# Surrogate-model predictions for real and hypothetical materials (not first-principles results)

Within ML-r²SCAN, tetragonal Y5GeSe4 (P4mm, tetragonal) is found to have a rigidity modulus of 47.9 GPa.